Surrogate-model predictions

estimated HSE06 predicts that the complex formed by a beryllium-on-tungsten substitution and a vacant sulfur site in 2H-tungsten disulphide (space group P63/mmc, hexagonal) has a pair binding energy (Be_W[3−] + Va_S[0] ⇌ (Be_W–Va_S)[3−], positive = bound) of 0.56 eV.
ML-predicted r2SCAN predicts that vacancy-mediated antimony diffusion on the zinc sublattice in zinc-blende ZnS (space group F-43m, cubic) (singly positive) has a migration barrier of 1.85 eV.
surrogate HSE06 predicts that Nb migration by the interstitial mechanism in GaP (space group F-43m) (zinc-blende, charge +4) has a migration barrier of 2.16 eV.
estimated HSE06 gives the complex formed by fluorine at an interstitial site and nickel at an interstitial site in diamond cubic silicon a pair binding energy (F_i[1−] + Ni_i[0] ⇌ (F_i–Ni_i)[1−], positive = bound) of 0.36 eV.
surrogate r2SCAN predicts that titanium diffusing interstitially in cuprite copper(I) oxide (space group Pn-3m, cubic) (singly positive) has a migration barrier of 0.68 eV.
ML-estimated HSE06 predicts that the complex formed by chromium at an interstitial site and potassium at an interstitial site in zinc-blende ZnTe has a pair binding energy (Cr_i[0] + K_i[1+] ⇌ (Cr_i–K_i)[1+], positive = bound) of 0.22 eV.
ML-estimated r2SCAN predicts that vanadium migration by the vacancy mechanism in Cu (space group Fm-3m) (fcc, on Cu's site, paired with a vacancy of Cu) has a migration barrier of 0.77 eV.
surrogate r2SCAN predicts that Al migration by the vacancy mechanism in TiSi2 (space group Fddd) (C54, on Si's site, paired with a vacancy of Si) has a migration barrier of 1.06 eV.
ML-HSE06 gives the complex formed by a carbon-on-oxygen substitution and a tungsten-on-hafnium substitution in polar orthorhombic hafnia (space group Pca21, orthorhombic) a pair binding energy (C_O[2−] + W_Hf[1+] ⇌ (C_O–W_Hf)[1−], positive = bound) of 2.01 eV.
ML-HSE06 gives the complex formed by a lanthanum-on-tin substitution and lithium at an interstitial site in cassiterite (stannic oxide) (remark: shallow levels aren't counted) a (1+/2+) level relative to the valence band maximum of 0.09 eV.
ML-estimated HSE06 predicts that the complex formed by an iron-on-magnesium substitution and an iron-on-magnesium substitution in rock-salt magnesia (remark: shallow levels aren't counted) has a (2−/1−) level relative to the valence band maximum of 6.22 eV.
ML-HSE06 gives the complex formed by a carbon-on-oxygen substitution and lithium at an interstitial site in α-quartz silicon dioxide (space group P3221, trigonal) a pair binding energy (Fermi level at the valence band maximum, positive = bound) of -1.64 eV.
ML-predicted r2SCAN predicts that tungsten diffusing interstitially in rhombohedral yttrium oxyfluoride (space group R-3m, rhombohedral) (net charge 0) has a migration barrier of 2.11 eV.
estimated HSE06 gives the complex formed by a sulfur-on-tellurium substitution and a silicon-on-cadmium substitution in zinc-blende cadmium telluride a pair binding energy (S_Te[0] + Si_Cd[2+] ⇌ (S_Te–Si_Cd)[2+], positive = bound) of -0.05 eV.
ML-estimated HSE06 predicts that bromine diffusing interstitially in wurtzite beryllia (space group P63mc, hexagonal) (singly negative) has a migration barrier of 0.93 eV.
ML-estimated r2SCAN predicts that vacancy-mediated fluorine diffusion on the oxygen sublattice in tetragonal STO (space group I4/mcm, tetragonal) (triply positive) has a migration barrier of 0.71 eV.
ML-estimated HSE06 predicts that the complex formed by a carbon-on-hafnium substitution and a lanthanum-on-zirconium substitution in ordered Hf0.5Zr0.5O2 (space group Pc, monoclinic) (chemically ordered alloy) has a pair binding energy (Fermi level at the host's own trapped hole's level, positive = bound) of 0.86 eV.
estimated HSE06 gives the complex formed by a germanium-on-gallium substitution and a molybdenum-on-gallium substitution in ZB gallium(III) arsenide a pair binding energy (Fermi level at the conduction band minimum, positive = bound) of 0.31 eV.
estimated HSE06 predicts that the complex formed by a silicon-on-zirconium substitution and a tin-on-zirconium substitution in m-zirconium dioxide has a pair binding energy (Fermi level in the middle of the gap, positive = bound) of 0.31 eV.
ML-HSE06 predicts that the complex formed by a hafnium-on-silicon substitution and a vacant oxygen site in sinoite (disilicon dinitride oxide) has a pair binding energy (neutral defects, positive = bound) of 0.79 eV.
surrogate HSE06 gives Fe on Al's site next to Y on Al's site in α-Al2O3 (space group R-3c) (remark: shallow levels aren't counted) a (2−/1−) level relative to the valence band maximum of 7.35 eV.
ML-predicted HSE06 predicts that the complex formed by a germanium-on-hafnium substitution and a vacant silicon site in hafnon (hafnium orthosilicate) has a pair binding energy (neutral defects, positive = bound) of 0.82 eV.
surrogate HSE06 predicts that F on N's site next to Ni on B's site in BN (space group F-43m) has a pair binding energy (neutral defects, positive = bound) of 5.65 eV.
surrogate HSE06 gives the complex formed by an oxygen-on-nitrogen substitution and lithium at an interstitial site in β-silicon nitride (space group P63/m, hexagonal) (remark: shallow levels aren't counted) a (2−/0) level relative to the valence band maximum of 4.43 eV.
estimated HSE06 predicts that interstitial Be next to interstitial Ni in bixbyite In2O3 (space group Ia-3) has a pair binding energy (Fermi level in the middle of the gap, positive = bound) of -1.32 eV.
ML-HSE06 gives the complex formed by a silver-on-zinc substitution and iron at an interstitial site in wurtzite zinc(II) oxide (space group P63mc, hexagonal) (remark: shallow levels aren't counted) a donor ionization energy (0/1+) of 0.59 eV.
ML-HSE06 predicts that Li on Ga's site next to Zr on Ga's site in wurtzite GaN (space group P63mc) has a pair binding energy (neutral defects, positive = bound) of 3.34 eV.
ML-HSE06 gives sulfur diffusing interstitially in garnet Y3Al5O12 (space group Ia-3d, cubic) (net charge 0) a migration barrier of 0.93 eV.
surrogate r2SCAN predicts that vacancy-mediated silver diffusion on the germanium sublattice in diamond-cubic germanium (space group Fd-3m, cubic) (net charge 0) has a migration barrier of 0.92 eV.
ML-HSE06 gives F on O's site next to interstitial Fe in β-Ga2O3 (space group C2/m) a pair binding energy (F_O[1+] + Fe_i[0] ⇌ (F_O–Fe_i)[1+], positive = bound) of 0.15 eV.
ML-predicted HSE06 predicts that the complex formed by a manganese-on-aluminum substitution and hydrogen at an interstitial site in rhombohedral LAO (space group R-3c, rhombohedral) has a pair binding energy (Mn_Al[1−] + H_i[1−] ⇌ (Mn_Al–H_i)[2−], positive = bound) of 0.19 eV.
ML-HSE06 gives the complex formed by a fluorine-on-oxygen substitution and a tungsten-on-titanium substitution in rutile titania (space group P42/mnm, tetragonal) a pair binding energy (Fermi level in the middle of the gap, positive = bound) of -0.09 eV.